Surrogate-model predictions

{"compound": "monoclinic HfO2", "system": "defect pair of hafnium-site potassium and interstitial carbon (K_Hf–C_i)", "method": "ML-estimated HSE06", "remark": "shallow levels aren't counted", "(3+/1+) CTL above the VBM [eV]": 0.84}
{"compound": "cubic C", "space_group": "Fd-3m", "system": "defect pair of a boron substitutional and interstitial chlorine (B_C–Cl_i)", "method": "ML-estimated HSE06", "remark": "shallow levels aren't counted", "(0/1−) CTL above the VBM [eV]": 4.29}
{"compound": "anatase TiO2", "system": "defect pair of titanium-site beryllium and interstitial hydrogen (Be_Ti–H_i)", "method": "ML-estimated HSE06", "remark": "shallow levels aren't counted", "(1+/1−) CTL above the VBM [eV]": 1.14}
{"compound": "bixbyite In2O3", "space_group": "Ia-3", "system": "defect pair of indium-site barium and indium-site tin (Ba_In–Sn_In)", "method": "ML-estimated HSE06", "remark": "shallow levels aren't counted", "(1+/0) CTL above the VBM [eV]": 0.54}
{"compound": "beta-Ga2O3", "system": "defect pair of oxygen-site chlorine and interstitial chromium (Cl_O–Cr_i)", "method": "surrogate HSE06", "remark": "shallow levels aren't counted", "(3+/2+) CTL above the VBM [eV]": 2.39}
{"compound": "rhombohedral perovskite LaAlO3", "system": "defect pair of aluminum-site molybdenum and interstitial manganese (Mo_Al–Mn_i)", "method": "surrogate HSE06", "remark": "shallow levels aren't counted", "(7+/6+) CTL above the VBM [eV]": 0.44}
{"compound": "sinoite (Si2N2O)", "system": "defect pair of the silicon vacancy and interstitial manganese (V_Si–Mn_i)", "method": "estimated HSE06", "remark": "shallow levels aren't counted", "(2+/1+) CTL above the VBM [eV]": 0.86}
{"compound": "4H-SiC", "system": "defect pair of silicon-site silver and silicon-site magnesium (Ag_Si–Mg_Si)", "method": "ML-predicted HSE06", "remark": "shallow levels aren't counted", "(3−/4−) CTL above the VBM [eV]": 2.49}
{"compound": "hexagonal La2O3", "system": "defect pair of oxygen-site sulfur and an oxygen interstitial (S_O–O_i)", "method": "ML-HSE06", "remark": "shallow levels aren't counted", "(2+/0) CTL above the VBM [eV]": 2.46}
{"compound": "wurtzite AlN", "space_group": "P6_3mc", "system": "defect pair of nitrogen-site arsenic and aluminum-site titanium (As_N–Ti_Al)", "method": "ML-predicted HSE06", "remark": "shallow levels aren't counted", "(2+/1+) CTL above the VBM [eV]": 0.54}
{"compound": "theta-Al2O3", "space_group": "C2/m", "system": "Ga on O's site next to Mn on Al's site", "method": "ML-predicted HSE06", "remark": "shallow levels aren't counted", "(1−/2−) CTL above the VBM [eV]": 5.16}
{"compound": "α-quartz GeO2", "space_group": "P3121", "system": "Y on Ge's site next to interstitial Ni", "method": "estimated HSE06", "remark": "shallow levels aren't counted", "(0/1−) CTL above the VBM [eV]": 3.72}
{"compound": "CuAu-I ordered InGaAs2", "system": "defect pair of gallium-site beryllium and gallium-site rhenium (Be_Ga–Re_Ga), alloy in an ordered configuration", "method": "ML-predicted HSE06", "remark": "shallow levels aren't counted", "(1+/0) CTL above the VBM [eV]": 0.38}
{"compound": "zinc-blende InP", "space_group": "F-43m", "system": "defect pair of indium-site germanium and the indium vacancy (Ge_In–V_In)", "method": "estimated HSE06", "remark": "shallow levels aren't counted", "(0/1−) CTL above the VBM [eV]": 0.43}
{"compound": "alpha-quartz SiO2", "space_group": "P3_221", "system": "defect pair of interstitial beryllium and interstitial nitrogen (Be_i–N_i)", "method": "ML-estimated HSE06", "remark": "shallow levels aren't counted", "(3+/2+) CTL above the VBM [eV]": 0.08}
{"compound": "HfZrO4", "space_group": "Pc", "system": "K on Hf's site next to Sc on Hf's site, an ordered alloy", "method": "surrogate HSE06", "remark": "shallow levels aren't counted", "(0/1−) CTL above the VBM [eV]": 1.19}